Estimates for ideal, clean interfaces

Crystal & Theory & Remark & Work of separation [J/m²] \\
\hline
Be (0001) on top of Ta-terminated ε-TaN-type TaN (0001) & ML-predicted r2SCAN+rVV10 & this method has passed no lab check, and failed one on pairs that react & 4.76 \\
tetragonal Ti$_2$N (210) with a tetragonal NbGa$_3$ (101) overlayer & ML-predicted r2SCAN+rVV10 & - & 3.24 \\
tetragonal InGaAs$_2$ (100) [zincblende (110)] with a cubic TiN (100) overlayer & ML-predicted r2SCAN+rVV10 & this method failed a lab check: work of separation & 0.8 \\
orthorhombic Ag$_2$GeO$_3$ (011) with a cubic AgI (110) overlayer & ML-predicted r2SCAN+rVV10 & - & 0.92 \\